# Output of a DFT surrogate for known or invented materials (not calculations)

[ML-r2SCAN+rVV10] VCs₄Te₄ (space group No. 137): estimated band gap = 0.4 eV
[ML-r²SCAN] amorphous K₂O/P₂O₅/MgO-doped SiO₂ (7.3 mol% K₂O, 4.5 mol% P₂O₅ and 2.2 mol% MgO) (remark: a learned potential made the glass): low-frequency dielectric constant = 4.7